Output of a DFT surrogate for known or invented materials (not simulated directly)

orthorhombic Ca2NbO3As (Cmc21, no. 36) was studied in ML-r2SCAN, where its highest phonon frequency equals 803 cm-1.